A fitted model's guesses for possibly hypothetical materials:

formula & symmetry & method & result \\
\hline
Co3SbAu2Se6 & R3m & ML-r2SCAN+rVV10 & ħω_p 1.25 eV \\
trigonal Hf$_{6}$Nb$_{3}$Pb$_{2}$C$_{7}$ & P-3m1 & ML-r2SCAN & ħω_p 3.40 eV \\
orthorhombic Ba$_{6}$V$_{3}$O & Cmc2$_{1}$ & ML-r2SCAN+rVV10 & ħω_p 1.11 eV \\
cubic CaYMgIn & F-43m & ML-r2SCAN & ħω_p 3.13 eV \\
Cu2ZnAlTe4 & P21/c & ML-r2SCAN+rVV10 & ħω_p 2.52 eV \\
tetragonal Nb$_{7}$Co$_{8}$Pd$_{3}$Rh$_{7}$ & I4/mmm & ML-r2SCAN & ħω_p 2.83 eV \\
tetragonal ordered Al$_{0.5}$Ga$_{0.5}$ZnSnSb$_{3}$ & P4/mmm & ML-r2SCAN & ħω_p 2.52 eV \\
CsZnBiSb & I4/mmm & ML-r2SCAN+rVV10 & ħω_p 3.96 eV \\
tetragonal La$_{2}$AgSr$_{3}$Mg$_{4}$ & P-4m2 & ML-r2SCAN & ħω_p 2.62 eV \\
triclinic Ca$_{2}$Y$_{4}$Mg$_{3}$Al$_{8}$Au$_{32}$ & P1 & ML-r2SCAN & ħω_p 3.71 eV \\
Si2TaPt2 & P4/mbm & ML-r2SCAN & ħω_p 3.92 eV \\
Au4InSn12 & Im-3 & ML-r2SCAN & ħω_p 3.56 eV \\
tetragonal LiPd$_{2}$Pt & P4/mmm & ML-r2SCAN & ħω_p 6.49 eV \\
WCoPt14 & P4/mmm & ML-r2SCAN & ħω_p 4.24 eV \\
monoclinic LaNiPt$_{6}$ & C2/m & ML-r2SCAN & ħω_p 3.25 eV \\
tetragonal LiPrSb & P4/nmm & ML-r2SCAN & ħω_p 2.67 eV \\
hexagonal Y$_{3}$Mg$_{3}$IrCuGa & P-6 & ML-r2SCAN & ħω_p 3.47 eV \\
La2CoAs & Amm2 & ML-r2SCAN & ħω_p 1.49 eV \\
orthorhombic ScPt$_{4}$Al & Pmn2$_{1}$ & ML-r2SCAN & ħω_p 3.46 eV \\
monoclinic MnPdSb$_{6}$ & C2/m & ML-r2SCAN & ħω_p 2.85 eV \\
triclinic ScTa$_{2}$Ti$_{2}$C$_{4}$ & P1 & ML-r2SCAN & ħω_p 3.10 eV \\
Mg19Ni3Ir2 & C2/m & ML-r2SCAN & ħω_p 4.17 eV \\
tetragonal NbCr$_{5}$Ga$_{4}$ & P4/mmm & ML-r2SCAN & ħω_p 3.00 eV \\
monoclinic Mn$_{3}$FeNi$_{6}$ & Pm & an ML model of the bands' velocities (r2SCAN, with PBEsol's spin-orbit correction) & ħω_p (r²SCAN) 4.18 eV \\
monoclinic Tb$_{5}$Al$_{27}$Zn$_{3}$Cu$_{18}$ & Pm & ML-r2SCAN & ħω_p 3.71 eV \\
trigonal Ba$_{2}$SrZn$_{2}$ & P-3m1 & ML-r2SCAN & ħω_p 2.38 eV \\
monoclinic Cr$_{2}$Pd$_{2}$Pt & C2/m & ML-r2SCAN & ħω_p 2.73 eV \\
Ir3PdSi4 & Pm & ML-r2SCAN & ħω_p 3.77 eV \\
monoclinic I$_{3}$Cu$_{2}$Sc$_{4}$ & C2/m & ML-r2SCAN & ħω_p 1.96 eV \\
rhombohedral LaHf$_{3}$N$_{4}$ & R-3m & ML-r2SCAN & ħω_p 5.84 eV \\
orthorhombic Tb$_{6}$Y$_{4}$BBr$_{7}$Cl$_{6}$ & Pbam & ML-r2SCAN+rVV10 & ħω_p 1.62 eV \\
tetragonal NaLa$_{4}$In$_{2}$Hg$_{8}$Pt$_{4}$ & P4/mbm & ML-r2SCAN & ħω_p 3.30 eV \\